Estimates from a network trained on simulations

[ML-HSE06 + spin-orbit coupling] junction between AlSb and Ga0.375Al0.625Sb on a (001) InP substrate (remark: this method failed a lab check): conduction band offset of Al0.625Ga0.375Sb with respect to AlSb = 0.04 eV
[ML-HSE06 + spin-orbit coupling] InP0.5625Sb0.4375/In0.4375Al0.5Ga0.0625Sb on In0.125Al0.875Sb(001) (remark: this method failed a lab check): conduction band offset of In0.4375Al0.5Ga0.0625Sb with respect to InP0.5625Sb0.4375 = 0.84 eV
[ML-HSE06 + spin-orbit coupling] junction between ZnSe and Ge0.34375Si0.65625 on a (001) Si0.5Ge0.5 substrate (remark: this method failed a lab check): conduction band offset of Si0.65625Ge0.34375 with respect to ZnSe = -0.24 eV
[ML-HSE06 + spin-orbit coupling] junction between Cd0.75Zn0.25Se and InP on a (001) GaP substrate (remark: this method failed a lab check): conduction band offset of InP with respect to Zn0.25Cd0.75Se = 0.27 eV
[ML-HSE06 + spin-orbit coupling] junction between Al0.75In0.25P and In0.25Al0.75As0.3125P0.6875 on a (110) GaAs substrate (remark: this method failed a lab check): conduction band offset of In0.25Al0.75As0.3125P0.6875 with respect to In0.25Al0.75P = 0.05 eV
[ML-HSE06 + spin-orbit coupling] junction between In0.0625Al0.125Ga0.8125As and Mg0.8125Zn0.1875Se on a (001) Zn0.125Cd0.875Se substrate (remark: this method failed a lab check): conduction band offset of Zn0.1875Mg0.8125Se with respect to In0.0625Al0.125Ga0.8125As = 0.71 eV
[ML-HSE06 + spin-orbit coupling] junction between AlSb0.5625As0.4375 and In0.5Al0.375Ga0.125P on a (001) GaAs substrate (remark: this method failed a lab check): conduction band offset of In0.5Al0.375Ga0.125P with respect to AlAs0.4375Sb0.5625 = 0.15 eV
[ML-HSE06 + spin-orbit coupling] In0.25Ga0.75As0.75Sb0.25/Hg0.3125Zn0.6875Se on GaAs0.5P0.5(110) (remark: this method failed a lab check): conduction band offset of Hg0.3125Zn0.6875Se with respect to In0.25Ga0.75As0.75Sb0.25 = -0.20 eV
[ML-HSE06 + spin-orbit coupling] junction between Al0.125Ga0.875P0.625Sb0.375 and In0.5Al0.3125Ga0.1875P on a (110) GaAs substrate (remark: this method failed a lab check): conduction band offset of In0.5Al0.3125Ga0.1875P with respect to Al0.125Ga0.875P0.625Sb0.375 = -0.02 eV
[ML-HSE06 + spin-orbit coupling] junction between Al0.5625Ga0.4375As0.9375Sb0.0625 and Ga0.5625Al0.4375As on a (110) In0.1875Al0.1875Ga0.625As substrate (remark: this method failed a lab check): conduction band offset of Al0.4375Ga0.5625As with respect to Al0.5625Ga0.4375As0.9375Sb0.0625 = -0.11 eV
[ML-HSE06 + spin-orbit coupling] junction between Ga0.875In0.125As and In0.5Al0.3125Ga0.1875P on a (001) GaAs substrate (remark: this method failed a lab check): conduction band offset of In0.5Al0.3125Ga0.1875P with respect to In0.125Ga0.875As = 0.40 eV
[ML-HSE06 + spin-orbit coupling] junction between InP and In0.1875Al0.8125As0.5625Sb0.4375 on a (001) GaSb substrate (remark: this method failed a lab check): conduction band offset of In0.1875Al0.8125As0.5625Sb0.4375 with respect to InP = 0.70 eV
[ML-HSE06 + spin-orbit coupling] junction between Al0.875In0.125P and AlSb0.75As0.25 on a (001) In0.75Al0.25As substrate (remark: this method failed a lab check): conduction band offset of AlAs0.25Sb0.75 with respect to In0.125Al0.875P = 0.70 eV
[ML-HSE06 + spin-orbit coupling] junction between Si0.0625Ge0.875Sn0.0625 and Ge0.3125Si0.6875 on a (001) Si0.5Ge0.5 substrate (remark: this method failed a lab check): conduction band offset of Si0.6875Ge0.3125 with respect to Si0.0625Ge0.875Sn0.0625 = -0.35 eV
[ML-HSE06 + spin-orbit coupling] junction between Ga0.6875In0.3125Sb and In0.625Al0.375As0.8125Sb0.1875 on a (110) GaSb substrate (remark: this method failed a lab check): conduction band offset of In0.625Al0.375As0.8125Sb0.1875 with respect to In0.3125Ga0.6875Sb = -0.47 eV
[ML-HSE06 + spin-orbit coupling] In0.1875Ga0.8125Sb/Al0.125Ga0.875Sb on GaSb(001) (remark: this method failed a lab check): conduction band offset of Al0.125Ga0.875Sb with respect to In0.1875Ga0.8125Sb = 0.17 eV
[ML-HSE06 + spin-orbit coupling] junction between Al0.4375In0.5625P and Al0.875In0.125As on a (001) InP substrate (remark: this method failed a lab check): conduction band offset of In0.125Al0.875As with respect to In0.5625Al0.4375P = 0.03 eV
[ML-HSE06 + spin-orbit coupling] junction between InP and In0.5Al0.5As0.6875Sb0.3125 on a (001) InP substrate (remark: this method failed a lab check): conduction band offset of In0.5Al0.5As0.6875Sb0.3125 with respect to InP = 0.34 eV
[ML-HSE06 + spin-orbit coupling] GaAs0.6875P0.3125/Ge on Si(110) (remark: this method failed a lab check): conduction band offset of Ge with respect to GaAs0.6875P0.3125 = -0.27 eV
[ML-HSE06 + spin-orbit coupling] junction between InAs and Zn0.125Mg0.875S0.0625Se0.9375 on a (001) InP substrate (remark: this method failed a lab check): conduction band offset of Zn0.125Mg0.875S0.0625Se0.9375 with respect to InAs = 1.16 eV
[ML-HSE06 + spin-orbit coupling] junction between InP0.5625As0.4375 and Al0.5In0.5As on a (001) GaSb substrate (remark: this method failed a lab check): conduction band offset of In0.5Al0.5As with respect to InAs0.4375P0.5625 = 0.36 eV
[ML-HSE06 + spin-orbit coupling] In0.4375Ga0.5625As/In0.125Ga0.875As0.5625P0.4375 on GaAs(110) (remark: this method failed a lab check): conduction band offset of In0.125Ga0.875As0.5625P0.4375 with respect to In0.4375Ga0.5625As = 0.34 eV
[ML-HSE06 + spin-orbit coupling] junction between AlP0.6875As0.3125 and ZnTe0.4375S0.5625 on a (110) GaAs substrate (remark: this method failed a lab check): conduction band offset of ZnS0.5625Te0.4375 with respect to AlAs0.3125P0.6875 = 0.32 eV
[ML-HSE06 + spin-orbit coupling] junction between Ga0.8125Al0.1875As and Ga0.25Al0.75As on a (001) GaAs substrate (remark: this method failed a lab check): conduction band offset of Al0.75Ga0.25As with respect to Al0.1875Ga0.8125As = 0.10 eV